Machine-learning estimates for real and hypothetical materials.

## YCo9Si4 [I4/mcm]
ML-r2SCAN meta-GGA results
lowest plasmon energy ħω_pl: 18.8 eV

## monoclinic NiIn2Ga [Pm, #6]
ML-r2SCAN meta-GGA results
lowest plasmon energy ħω_pl: 12.8 eV

## tetragonal TmZn9In3Fe3Rh12 [P4/mmm, #123]
ML-r2SCAN meta-GGA results
lowest plasmon energy ħω_pl: 14.5 eV

## monoclinic La3Ge2Sb4 [C2/m, #12]
ML-r²SCAN+rVV10 results
lowest plasmon energy ħω_pl: 13.8 eV

## monoclinic Ba4Mg3Ga2 [C2/m, #12]
ML-r2SCAN meta-GGA results
lowest plasmon energy ħω_pl: 8.9 eV

## Y2Al2ZnPt [P4/mmm]
ML-r2SCAN meta-GGA results
lowest plasmon energy ħω_pl: 13.9 eV

## tetragonal TaZr3Rh4 [P4/mmm, #123]
ML-r2SCAN meta-GGA results
lowest plasmon energy ħω_pl: 11.7 eV

## monoclinic Ga2IrNi [P2_1/m, #11]
ML-r2SCAN meta-GGA results
lowest plasmon energy ħω_pl: 18.3 eV

## rhombohedral Mn6Co13 [R-3, #148]
ML-r2SCAN meta-GGA results
lowest plasmon energy ħω_pl: 12.7 eV

## SiInAl6 [P4/mmm]
ML-r2SCAN meta-GGA results
lowest plasmon energy ħω_pl: 15.3 eV

## tetragonal Sc4AsTe3 [I4/mmm, #139]
ML-r²SCAN+rVV10 results
lowest plasmon energy ħω_pl: 16.9 eV

## Cr2PaGa [P4/mmm]
ML-r2SCAN meta-GGA results
lowest plasmon energy ħω_pl: 15.9 eV